At the ML-r2SCAN meta-GGA level, AlIr<sub>5</sub>Zn<sub>4</sub> (P4/mmm) shows a P-wave velocity V<sub>P</sub> of 4.94 km s⁻¹. At the ML-r2SCAN meta-GGA level, C<sub>4</sub>NiO<sub>12</sub>Zn<sub>3</sub> (R-3) shows a P-wave velocity V<sub>P</sub> of 7.25 km s⁻¹.